Surrogate-model predictions

ML-HSE06 predicts that Co on C's site next to F on C's site in C in Fd-3m (remark: shallow levels aren't counted) has a transition level above valence band (+1/0) of 1.69 eV. ML-predicted HSE06 gives a defect pair of Bi on the Si site and the Ge vacancy (Bi_Si–V_Ge) in zincblende Si0.5Ge0.5 in F-43m (chemically ordered alloy) (remark: shallow levels aren't counted) a transition level above valence band (0/-1) of 0.36 eV. ML-HSE06 gives a defect pair of La on the Al site and a Cl interstitial (La_Al–Cl_i) in alpha-Al2O3 in R-3c a binding energy (positive if they attract) (between neutral defects) of 0.6 eV. ML-predicted HSE06 predicts that a defect pair of As on the O site and C on the O site (As_O–C_O) in monoclinic Ga2O3 has a binding energy (positive if they attract) (As_O(+3) + C_O(+4) → As_O–C_O(+7)) of -1.93 eV. ML-HSE06 predicts that Hf on Ga's site next to Nb on Ga's site in wurtzite GaN in P63mc (remark: shallow levels aren't counted) has a transition level above valence band (+3/+2) of 1.56 eV. ML-estimated HSE06 predicts that Ba on Ga's site next to Y on Ga's site in zinc-blende GaAs in F-43m has a binding energy (positive if they attract) (Ba_Ga(+1) + Y_Ga(0) → Ba_Ga–Y_Ga(+1)) of 0.12 eV. ML-estimated HSE06 gives a defect pair of P on the Si site and Zr on the Si site (P_Si–Zr_Si) in beta-Si3N4 (remark: shallow levels aren't counted) a transition level above valence band (-2/-3) of 5 eV. surrogate HSE06 predicts that interstitial N (N_i) diffusion in hafnium oxide HfO2 in P2_1/c (monoclinic, 3+ charge state) has a migration barrier of 1.58 eV.